# A fitted model's guesses for real and hypothetical materials (not calculations)

[ML-r2SCAN] interface between HfMo₂ and AlGaN₂(0001̄): interface energy = -0.52 J/m²